# Predictions of a model fitted to DFT for materials that may not exist

trigonal CaZn2O3 [P-3m1] | ML-hybrid DFT (HSE06) | predicted energy band gap 3.77 eV
SrFe4Si6 [Pm] | ML-DFT (r2SCAN) | unscreened plasma frequency 1.13 eV
amorphous Si0.46Y0.33Ta0.21O1.94 | ML-DFT (r2SCAN) (remark: a learned potential made the glass) | predicted gap with tail states 4.12 eV
Hf(0001) bonded to SnO2(110) | ML-r2SCAN+rVV10 with HSE06 band edges | Φ_Bn -0.48 eV